We used a machine-learned model to estimate what the named method would give for every value below; these are not calculations or measurements. Some random noise has been added.

Estimated interfacial segregation energy for the B_i defect at the interface of LaGa2 on Ge(100) (remark: an idealized interface) (ML-predicted r2SCAN meta-GGA): -2.68 eV.
Note on the Fe_{i}–Na_{i} center in zincblende zinc telluride: binding energy of the complex (positive means attraction) for neutral pair from neutral constituents with ML-predicted HSE06 hybrid DFT is about 1.19 eV.
According to ML-predicted HSE06 hybrid DFT, the binding energy (positive if they attract) (between neutral defects) for As substituting for Ga neighboring Al at an interstitial site in monoclinic Ga2O3 equals 0.8 eV.
Our ML-predicted r2SCAN meta-GGA estimate of the segregation energy (minimum dopant energy over interface sites minus its energy within the semiconductor) for one Co atom in an interstitial position at the buried interface of Hf5Si3-covered Ge(100) (remark: an idealized interface) is -2.0 eV.
The interface segregation energy (lowest-energy interface site minus semiconductor bulk site) obtained with ML-predicted r2SCAN meta-GGA for IrGa on Si(110) with the Sb-on-Si substitution at the interface (remark: an idealized interface) is -1.0 eV.
If ML-predicted HSE06 hybrid DFT is used for the Fe-S pair (Fe_i–S_Si) in zinc-blende Si0.5Ge0.5 (F-43m, alloy in an ordered configuration), the resulting binding energy (positive if they attract) (between neutral defects) is 1.1 eV.
With the ML-predicted HSE06 hybrid DFT functional, the attachment energy (one extra neutral interstitial joining a neutral cluster, positive if bound) for the complex formed when an extra Ta atom between lattice sites joins a vacancy with three In on neighbouring lattice sites in diamond cubic Si (Fd-3m) works out to 1.62 eV.
Based on ML-predicted HSE06 hybrid DFT, the trap binding energy (last interstitial only, all species neutral, positive if trapped) for a vacancy with one Sn on neighbouring lattice sites in diamond cubic Si (Fd-3m) with a single Al interstitial attached is estimated at 4.9 eV.
For MgWO4(-111) covered first with 6.0 atoms of Mg per square nanometre and then with Re(0001) (remark: this method failed a lab check: a work of adhesion's change between two substrates), we find the ML-predicted r2SCAN+rVV10 separation energy per unit area (after relaxation, impurity kept on the side that minimizes the energy) to be 1.35 J m-2.
Entry for the vacancy-centred BV cluster in Si with an extra Na atom between lattice sites attached: ML-predicted HSE06 hybrid DFT trap binding energy (last interstitial only, all species neutral, positive if trapped) = about 3.1 eV.
ML-predicted r2SCAN+rVV10 predicts the relaxed separation work for a layer of In(101) on a substrate of Ta-terminated tungsten carbide-structured TaN(0001) with S at an areal density of 10.5 nm^-2 sandwiched between them (remark: this method has passed no lab check, and failed one on pairs that react) to be 0.5 J m-2.
For a system consisting of the W (bcc)/Si(111) heterointerface hosting the B_i defect (remark: an idealized interface), the ML-predicted r2SCAN meta-GGA interfacial segregation energy (energy at the preferred interface site, taking the semiconductor interior as zero) is -4.50 eV.
Entry for the interface between Cd(0001) and SnO(001) containing B at 0.80 monolayer coverage (remark: not checked against measurements): ML-predicted r2SCAN meta-GGA work of separation after relaxation = about 0.30 J m-2.
Within the ML-predicted HSE06 hybrid DFT approximation, the total vacancy-dopant binding energy for a vacancy decorated with three Bi and one Zn on adjacent substitutional sites in silicon (remark: all defects neutral) takes the value 7.7 eV.
With the ML-predicted r2SCAN meta-GGA functional, the segregation energy (minimum dopant energy over interface sites minus its energy within the semiconductor) for the C interstitial at the a-AlO1.29N0.14/Si(100) interface (remark: an idealized interface; a learned potential made the glass) works out to -0.2 eV.
Modelling the 1NN complex of a single B atom replacing Mo with a single W adatom in 1L MoSe2 with ML-predicted HSE06 hybrid DFT, one finds that the neutral-pair binding energy (positive when the pair is more stable than its separate neutral parts) is about 4.1 eV.
